Task: estimate the ML-HSE06 result for Lu3Si5ON9 [No. 57].
Answer: predicted band gap with spin-orbit coupling 4.0 eV

Task: estimate the ML-r2SCAN result for NiCo2Fe5 [No. 123].
Answer: elastic constant (C33) 279 GPa